V3Fe5Ag4Pd3Pt in Immm / ML-r2SCAN / bare plasma frequency ωpl 3.5 eV